Estimated by a model fitted to DFT

compound, method, remark, W_sep [J m⁻²]
tetragonal Sr4P2O(101) with a cubic MgAg(111) overlayer, ML-estimated r2SCAN+rVV10, this method failed a lab check: work of separation, 1.28
cubic Mg2Sn(110) with an orthorhombic BiInO3(010) overlayer, ML-estimated r2SCAN+rVV10, -, 1.85
hexagonal TaS2(0001) with a tetragonal Nb5Te4(100) overlayer, ML-estimated r2SCAN+rVV10, -, 0.27
hexagonal YCu5(0001) with a trigonal Ti3O(0001) overlayer, ML-estimated r2SCAN+rVV10, -, 4.35
rhombohedral MoS2(0001) with a rhombohedral NaScO2(0001) overlayer, ML-estimated r2SCAN+rVV10, -, 0.43
R-3m NaN3(11-20) on Pmn21 Cu2MgSiS4(010), ML-estimated r2SCAN+rVV10, -, 0.29
CuZn(110) on N-ended Ta2N(−12−11) (ε-Fe2N structure), ML-estimated r2SCAN+rVV10, "this method has passed no lab check, and failed one on pairs that react", 2.64
orthorhombic AlInN2(100) [wurtzite (11-20)] with a scheelite-type CaZnF4(101) overlayer, ML-estimated r2SCAN+rVV10, -, 1.98
tetragonal Ni3P(100) with a β′-TaRu(110) overlayer, ML-estimated r2SCAN+rVV10, -, 4.6
tetragonal MnPd(001) with a fcc Cu(111) overlayer, ML-estimated r2SCAN+rVV10, -, 3.11
hexagonal Dy(0001) with a hexagonal Sr(0001) overlayer, ML-estimated r2SCAN+rVV10, -, 1.34
cubic YB12(110) with a NaTl-type LiGa(110) overlayer, ML-estimated r2SCAN+rVV10, -, 2.47
hexagonal NbSe2(0001) with a rutile RuO2(101) overlayer, ML-estimated r2SCAN+rVV10, -, 0.45
Im-3m Fe(110) on Pm-3m Pd3Sn(100), ML-estimated r2SCAN+rVV10, -, 3.87
tetragonal TiAl(110) with a face-centered cubic Ag(111) overlayer, ML-estimated r2SCAN+rVV10, -, 2.41
γ′-Cu3Al(001) with a hexagonal LaGa2(0001) overlayer, ML-estimated r2SCAN+rVV10, -, 2.65